Estimated by a model fitted to DFT

| Crystal | System | Theory | Remark | (0/-) charge transition level above the VBM [eV] |
|---|---|---|---|---|
| baddeleyite-type hafnium dioxide | W-Hf pair (WHf–HfO) | ML-estimated HSE06 | shallow levels aren't counted | 4.52 |